Machine-learning estimates, not calculations

With surrogate DFT-HSE06, we obtain for a vacancy of In next to a vacancy of In in bixbyite In2O3 (Ia-3) a binding energy (positive if they attract) (v_In(+1) + v_In(+1) → v_In–v_In(+2)) of 1.19 eV.
Calculations on In on Zr's site next to Y on Hf's site in HfZrO4 (Pc) (an ordered alloy) with estimated DFT-HSE06 yield a binding energy (positive if they attract) (In_Zr(-1) + Y_Hf(-1) → In_Zr–Y_Hf(-2)) of -0.13 eV.